Every entry in this file is a machine-learned estimate of what the listed functional would return, not a calculated or measured result. Some random noise has been added.

For reference, the ML-predicted r2SCAN relaxed work of adhesion for Na(110) bonded to ruthenium diboride-type OsB2(110) with 4.5e14 atoms/cm² of O in between (remark: not checked against measurements) is about 1.6 J/m2.
For a system consisting of a vacant In site adjacent to Cu occupying one In site in In0.5Ga0.5As, with In and Ga in alternate (001) planes (the real alloy is mostly random), the ML-predicted HSE06 defect-pair binding energy (all species neutral, positive for attraction) is about 0.0 eV.
For a system consisting of the Na(110)/TiSi2(001) (C54 structure) interface with 1.0e15 N atoms per square centimetre (remark: not checked against measurements), the ML-predicted r2SCAN relaxed work of adhesion is 1.10 J/m².
With the ML-predicted HSE06 functional, the neutral-pair binding energy (positive when the pair is more stable than its separate neutral parts) for the 1NN complex of an interstitial Cu atom with the N_Ge substitutional defect in germanium works out to 1.4 eV.
For the Ta(110)-on-Nb2O5(111) (B-type pentoxide structure) interface carrying 5.0 Si atoms per square nanometre (remark: this method failed a lab check: a work of adhesion's change between two substrates), the ML-predicted r2SCAN+rVV10 separation energy per unit area (after relaxation, impurity kept on the side that minimizes the energy) is 1.2 J/m².
Estimated neutral-pair binding energy for the nearest-neighbour pair of Fe at an interstitial site and an interstitial Ni atom in quartz-type GeO2 (ML-predicted HSE06): 1.40 eV.
The ML-predicted r2SCAN value of the relaxed separation energy per unit area for an interface holding 13.5 S atoms per square nanometre between Mo(110) and FeSi-type CoSi(110) (remark: not checked against measurements) is 1.3 J/m2.
If ML-predicted r2SCAN is used for the W(110)/Ta-ended TaN(10-12) (tungsten carbide structure) interface after the addition of B at 0.25 monolayer coverage (remark: not checked against measurements), the resulting relaxed work of separation is about 5.3 J/m2.
For the sequential binding energy (energy with which the preformed neutral cluster holds one further neutral interstitial) of Ge containing an extra Pd atom between lattice sites attached to the Ga4V cluster, ML-predicted HSE06 yields about 3.5 eV.
Using ML-predicted r2SCAN+rVV10, we find that the relaxed separation work (lower of the values for leaving the impurity on the film or on the substrate) for MnP-type NiSi(011) covered first with 13.1 atoms/nm² of H and then with In(101) (remark: this method has passed no lab check, and failed one on pairs that react) is 0.6 J/m².
Our ML-predicted r2SCAN estimate of the work of separation (relaxed separated slabs minus the joined interface, per unit area, with the impurity on its preferred side) for the Bi(0001)-on-β-gallia-type Ga2O3(100) interface carrying 11.4 atoms of Al per square nanometre (remark: not checked against measurements) is 0.4 J/m2.
The ML-predicted r2SCAN data give the minimum segregation energy (interface minus semiconductor interior, at the most favourable site) for Cr at an interstitial site sitting between the Pb film and the SiGe(001) surface (remark: an idealized interface) as -0.70 eV.
If ML-predicted HSE06 is used for interstitial Sc as a nearest neighbour of a vacant O site in rutile GeO2, the resulting defect binding energy (pair and separate parts all uncharged, positive means bound) is 0.7 eV.
In the case of the B interstitial trapped by a vacancy whose nearest neighbours include one As in silicon (remark: all defects neutral), the interstitial-to-cluster binding energy from ML-predicted HSE06 is 7.1 eV.
